ML estimates (not first-principles results):

[ML-DFT-r2SCAN] amorphous Ti58Pb22Si20 oxide (remark: a learned potential made the glass): zero-frequency dielectric constant = 20.6
[ML-DFT-r2SCAN] crystalline Nb3W on amorphous Al2O3 with 4.5 O/nm² between them (remark: a learned potential made the glass): work of separation W_sep without relaxation = 2.31 J m-2